Estimated by a model fitted to DFT

Crystal, Symmetry, Case, Theory, Remark, Result
monoclinic ZrO2, -, complex of an iron atom occupying a zirconium site and gallium at a zirconium site, estimated HSE06, -, binding energy with pair and constituents neutral 0.61 eV
HfO2, Pca21, Ti_Hf-Co_i pair, surrogate HSE06, shallow levels aren't counted, transition level above valence band (+3/+2) 1.72 eV